Estimated by a model fitted to DFT

- 4H-carborundum, F incorporated on the C sublattice next to O incorporated on the C sublattice (FC–OC): estimated DFT-HSE06 (remark: shallow levels aren't counted) donor ionization energy (+/0) 0.5 eV
- MgO (Fm-3m), Ge on Mg's site next to Nb on Mg's site: surrogate DFT-HSE06 (remark: shallow levels aren't counted) trap depth Ec − Et (2-/3-) 0 eV
- zircon-type hafnium(IV) silicate, Lu incorporated on the Si sublattice next to Mg incorporated on the Si sublattice (LuSi–MgSi): ML-estimated DFT-HSE06 (remark: shallow levels aren't counted) trap depth Ec − Et (-/2-) 5.12 eV
- zinc-blende GaP (F-43m), vacancy of P next to interstitial Ga: ML-DFT-HSE06 (remark: shallow levels aren't counted) trap depth Ec − Et (-/2-) 0.37 eV
- cuprite red copper oxide, Ti incorporated on the Cu sublattice next to interstitial N (Ti(Cu)–N(i)): ML-estimated DFT-HSE06 (remark: shallow levels aren't counted) donor ionization energy (+/0) 1.74 eV
- wurtzite zinc monoxide (No. 186), interstitial H next to interstitial vanadium: estimated DFT-HSE06 (remark: shallow levels aren't counted) trap depth Ec − Et (3+/2+) 1.18 eV
- cubic zinc monoselenide, Br incorporated on the Se sublattice next to C incorporated on the Se sublattice (BrSe–CSe): surrogate DFT-HSE06 (remark: shallow levels aren't counted) trap depth Ec − Et (0/-) 1.69 eV
- monoclinic hafnium(IV) oxide, Se incorporated on the O sublattice next to Si incorporated on the Hf sublattice (SeO–SiHf): ML-DFT-HSE06 (remark: shallow levels aren't counted) trap depth Ec − Et (2+/0) 3.72 eV
- β-trisilicon tetranitride, Al incorporated on the Si sublattice next to interstitial vanadium: ML-predicted DFT-HSE06 (remark: shallow levels aren't counted) donor ionization energy (+/0) 2.8 eV
- alpha-tin(II) oxide, N incorporated on the O sublattice next to Si incorporated on the Sn sublattice (NO–SiSn): ML-estimated DFT-HSE06 (remark: shallow levels aren't counted) donor ionization energy (+/0) 0.41 eV
- corundum (aluminum(III) oxide), Be incorporated on the Al sublattice next to N incorporated on the O sublattice (BeAl–NO): surrogate DFT-HSE06 (remark: shallow levels aren't counted) trap depth Ec − Et (3+/2+) 7.25 eV
- 2H-tungsten(IV) selenide, S incorporated on the Se sublattice next to interstitial Cl (S(Se)–Cl(i)): ML-estimated DFT-HSE06 (remark: shallow levels aren't counted) donor ionization energy (+/0) 0.36 eV
- diamond cubic elemental silicon (No. 227), substitutional Au next to substitutional Ti (AuSi–TiSi): estimated DFT-HSE06 (remark: shallow levels aren't counted) donor ionization energy (+/0) 0.93 eV
- wurtzite aluminium nitride (No. 186), Y incorporated on the Al sublattice next to interstitial K (Y(Al)–K(i)): ML-DFT-HSE06 (remark: shallow levels aren't counted) trap depth Ec − Et (+/-) 0.29 eV
- wurtzite GaN (P63mc), Hf on Ga's site next to W on Ga's site: estimated DFT-HSE06 (remark: shallow levels aren't counted) trap depth Ec − Et (4+/3+) 2.49 eV
- A-type lanthanum sesquioxide, Sr incorporated on the La sublattice next to interstitial Cl (Sr(La)–Cl(i)): ML-DFT-HSE06 (remark: shallow levels aren't counted) trap depth Ec − Et (-/2-) 2.52 eV
- low quartz (silicon(IV) oxide), Sn incorporated on the Si sublattice next to Te incorporated on the O sublattice (SnSi–TeO): surrogate DFT-HSE06 (remark: shallow levels aren't counted) trap depth Ec − Et (-/2-) 0.32 eV
- alpha-germanium, substitutional In next to substitutional Zn (InGe–ZnGe): ML-predicted DFT-HSE06 (remark: shallow levels aren't counted) trap depth Ec − Et (2-/3-) 0.14 eV
- hexagonal boron nitride, Hf incorporated on the B sublattice next to In incorporated on the B sublattice (HfB–InB): ML-DFT-HSE06 (remark: shallow levels aren't counted) trap depth Ec − Et (-/2-) 0.06 eV
- zinc-blende GaAs (F-43m), F on As's site next to interstitial O: estimated DFT-HSE06 (remark: shallow levels aren't counted) trap depth Ec − Et (2+/0) 0.71 eV
- m-zirconium(IV) oxide, As incorporated on the Zr sublattice next to In incorporated on the Zr sublattice (AsZr–InZr): ML-DFT-HSE06 (remark: shallow levels aren't counted) donor ionization energy (+/0) 4.69 eV
- 2H-tungsten(IV) sulfide, Ca incorporated on the W sublattice next to Si incorporated on the W sublattice (CaW–SiW): ML-DFT-HSE06 (remark: shallow levels aren't counted) trap depth Ec − Et (2-/3-) 0 eV
- rutile tin(IV) oxide, Fe incorporated on the Sn sublattice next to Si incorporated on the Sn sublattice (FeSn–SiSn): ML-estimated DFT-HSE06 (remark: shallow levels aren't counted) trap depth Ec − Et (2+/+) 2.43 eV
- fluorite ceric oxide, Ce vacancy next to interstitial Ni (V(Ce)–Ni(i)): surrogate DFT-HSE06 (remark: shallow levels aren't counted) trap depth Ec − Et (2-/3-) 0.62 eV